None of the values below was calculated or measured; each is a machine-learned estimate of what the named method would yield. Some random noise has been added.

Our estimated HSE estimate of the interstitial binding energy (relative to the existing neutral cluster and a distant neutral interstitial, positive if bound) for the complex formed when an interstitial S atom joins a vacancy with three Bi on neighbouring lattice sites in diamond-cubic Ge (Fd-3m) is 1.4 eV.
What does estimated HSE give for the Eb (isolated defects minus complex) for neutral defects of a complex of Au on the Ge site and S on the Si site in zinc-blende Si0.5Ge0.5 (F-43m, long-range-ordered alloy)? about 2.0 eV.
We report the estimated HSE neutral-interstitial binding energy for one Co atom in an interstitial position trapped by a vacancy with one In on neighbouring lattice sites in diamond-cubic Ge (Fd-3m) as 2.62 eV.
With the estimated HSE functional, the binding energy (positive if they attract) (between neutral defects) for the (W_Ge + Ag_Ge) complex in Ge works out to 0.55 eV.
For the defect in silicon made by adding the Pd interstitial to a dopant-vacancy complex of composition Sn3V, we find the estimated HSE interstitial trapping energy (energy before capture minus energy after, neutral charge states throughout) to be about 1.7 eV.
With estimated HSE, the total cluster binding energy for a dopant-vacancy complex of composition AsB3V in Ge (germanium) (remark: all defects neutral) is about 1.9 eV.
Evaluating the sequential binding energy (energy with which the preformed neutral cluster holds one further neutral interstitial) for a single F interstitial trapped by a vacancy whose nearest neighbours include one N in diamond cubic Si (Fd-3m) with estimated HSE gives 3.3 eV.
The estimated HSE value of the binding energy E_b (positive means attraction) for neutral pair from neutral constituents for a rhenium-on-germanium substitution adjacent to an interstitial manganese atom (Re_Ge–Mn_i) in zinc-blende Si0.5Ge0.5 (atomically ordered alloy) is 1.8 eV.
The interstitial-to-cluster binding energy for the complex formed when a single Ta interstitial joins a single GeV defect in diamond cubic silicon (Fd-3m) (remark: all defects neutral), according to estimated HSE, is 3.2 eV.
Within the estimated HSE approximation, the binding energy (neutral defects, positive means attraction) for the Ni_Si-Zr_Ge associate in zinc blende Si₀.₅Ge₀.₅ (F4̄3m, #216, ordered alloy phase) takes the value 1.8 eV.
In this work, the binding energy (positive if they attract) (between neutral defects) for the W-Br pair (W_Si–Br_Si) in zinc-blende SiGe (ordered arrangement of the alloy atoms) at the estimated HSE level is 1.8 eV.
What does estimated HSE give for the interstitial binding energy (relative to the existing neutral cluster and a distant neutral interstitial, positive if bound) of one Nb atom in an interstitial position held at a vacancy whose nearest neighbours include three Sn in diamond cubic elemental silicon? 1.80 eV.
